Formula, Method, Electron barrier [eV]
Pd (111)/MoO3 (100) interface, ML-r²SCAN+rVV10 with HSE06 band edges, 0.40
Al3Sc(111) on CaF2(110) (fluorite structure), ML-r²SCAN+rVV10 with HSE06 band edges, 3.26